(01-12)-oriented calcium hexafluorosilicate surface in No. 148 by ML-r²SCAN => ionization energy 9.55 eV